Estimated by a model fitted to DFT

According to ML-r2SCAN+rVV10, tetragonal SnO(001)/kesterite-type Cu2ZnSnS4(100) has a work of separation of 0.57 J/m².
According to ML-r2SCAN+rVV10, P-3m1 Ta2C(01-11) on Pm-3m CsPbBr3(100) (remark: this method failed a lab check: work of separation) has a work of separation of 1.1 J/m².
At the ML-r2SCAN+rVV10 level, the Zr(0001)–MoN(0001) (δ-MoN structure) interface (remark: this method has passed no lab check, and failed one on pairs that react) shows a work of separation of 5.24 J/m².
According to ML-r2SCAN+rVV10, I4/mmm VNi3(112) on Pmmn Cu3Ge(001) has a work of separation of 3.78 J/m².
According to ML-r2SCAN+rVV10, Pbcn W2C(111) on Fm-3m Mg2Si(110) (remark: this method failed a lab check: work of separation) has a work of separation of 2.87 J/m².
At the ML-r2SCAN+rVV10 level, Pm-3m SrHg(111) on R3m MoS2(0001) (remark: this method failed a lab check: work of separation) shows a work of separation of 1.09 J/m².
According to ML-r2SCAN+rVV10, tetragonal Hf2Si(001)/cubic LaMg(100) has a work of separation of 2.46 J/m².
According to ML-r2SCAN+rVV10, the TiN(001)–LaScO3(010) (orthorhombic perovskite structure) interface (remark: this method failed a lab check: a work of adhesion's change between two substrates) has a work of separation of 1.59 J/m².
At the ML-r2SCAN+rVV10 level, orthorhombic Pd2B(010)/cubic Co2MnSi(110) shows a work of separation of 3.17 J/m².
At the ML-r2SCAN+rVV10 level, Fm-3m CoSi2(110) on Pm-3m TiRe(110) shows a work of separation of 4.82 J/m².
According to ML-r2SCAN+rVV10, hexagonal Nb3S4(11-20)/InSe(0001) [P63/mmc] (remark: this method failed a lab check: work of separation) has a work of separation of 0.23 J/m².
At the ML-r2SCAN+rVV10 level, orthorhombic CoB(001)/orthorhombic Mo2C(010) shows a work of separation of 4.88 J/m².